# ML estimates for materials that may not exist

compound & theory & specific interface energy γ$_i$ [J m-2] \\
\hline
Cr on 6H-SiC(000-1) & ML-DFT (r2SCAN) & 2.40 \\
Au5Sn on AlGaSb2(001) & ML-DFT (r2SCAN) & 0.07 \\
c-BN(001) covered by Sc$_3$Si$_5$ & ML-DFT (r2SCAN) & 2.80 \\
GaN(10$\bar{1}$0) covered by CrB$_2$ & ML-DFT (r2SCAN) & 2.28 \\
3C-SiC(001) covered by Y$_2$C & ML-DFT (r2SCAN) & 1.11 \\
6H-SiC(000$\bar{1}$) covered by PtTe & ML-DFT (r2SCAN) & 0.72 \\
AlGaN$_2$(0001) covered by NiSi$_2$ & ML-DFT (r2SCAN) & 1.16 \\
AlGaSb$_2$(001) covered by VMo$_3$ & ML-DFT (r2SCAN) & 1.11 \\
H-terminated diamond(001) covered by PtGe$_2$ & ML-DFT (r2SCAN) & 1.11 \\
N-terminated diamond(001) covered by IrSi & ML-DFT (r2SCAN) & 3.53 \\
LaPb3 on ZnO(0001) & ML-DFT (r2SCAN) & -1.85 \\
Ge(001) covered by ErPt$_2$ & ML-DFT (r2SCAN) & 0.39 \\
AlN(000$\bar{1}$) covered by ScZn & ML-DFT (r2SCAN) & 1.41 \\
Zr2Si on AlAs(001) & ML-DFT (r2SCAN) & 0.53 \\
Ga$_2$AsSb(001) covered by HfSi & ML-DFT (r2SCAN) & 0.97 \\
CdSe(0001) covered by HfGa$_2$ & ML-DFT (r2SCAN) & 0.25 \\
Si(001) covered by Nb$_3$Rh, with As segregated at the interface & ML-DFT (r2SCAN) & 0.11 \\
InAlAs$_2$(001) covered by YB$_{12}$ & ML-DFT (r2SCAN) & 1.55 \\
H-terminated diamond(110) covered by TaPt$_2$ & ML-DFT (r2SCAN) & 1.27 \\
InAs(110) covered by Ru$_2$B$_3$ & ML-DFT (r2SCAN) & 1.30 \\
Si(110) covered by ScRh$_3$, with Sb segregated at the interface & ML-DFT (r2SCAN) & -1.32 \\
Si(110) covered by Pd$_3$Sn, with Te segregated at the interface & ML-DFT (r2SCAN) & 0.20 \\
O-terminated diamond(001) covered by YPb$_2$ & ML-DFT (r2SCAN) & -4.70 \\
6H-SiC(0001) covered by Ta$_2$Se & ML-DFT (r2SCAN) & 1.32 \\